Surrogate-model predictions

At the ML-estimated r2SCAN+rVV10 level, Cu(100)/hexagonal ZnS(10-10) [4H polytype] (remark: this method failed a lab check: work of separation) shows an interfacial work of separation of 1.35 J/m2.